Estimates from a network trained on simulations for materials that may not exist (not simulated directly):

[ML-r2SCAN] Ca₃Zn₂In₂Ge₄ in P3̄m1: reflectance at a wavelength of 550 nm = 55.5 %
[ML-r2SCAN] Hf4NbV3Ga4 in P2/m: reflectance at a wavelength of 550 nm = 52.7 %
[ML-r2SCAN] MnTiPd₄Al₂ in P6̄m2: reflectance at a wavelength of 550 nm = 50.5 %
[ML-r2SCAN] Sr4Y8Hf3Ga15 in Pnma: reflectance at a wavelength of 550 nm = 53.8 %
[ML-r2SCAN] NaHf₂Be₃ in R3̄m: reflectance at a wavelength of 550 nm = 52.6 %
[ML-r2SCAN] Zr₁₂V₂Ga₂CuSn₂ in Fmm2: reflectance at a wavelength of 550 nm = 53.2 %
[ML-r2SCAN] InGe₅Sn₄ in P4/mmm: reflectance at a wavelength of 550 nm = 74.5 %
[ML-r2SCAN] BaMgGe2Bi28 in Cmm2: reflectance at a wavelength of 550 nm = 73.4 %
[ML-r2SCAN] Au₃SnSi₂ in Cmcm: reflectance at a wavelength of 550 nm = 59.7 %
[ML-r2SCAN] Mg₅AuAl₄ in P4/mmm: reflectance at a wavelength of 550 nm = 81.0 %
[ML-r2SCAN] MnZnAl₂ in P4/mmm: reflectance at a wavelength of 550 nm = 58.4 %
[ML-r2SCAN] CaY₃Ir₄ in Pm: reflectance at a wavelength of 550 nm = 53.9 %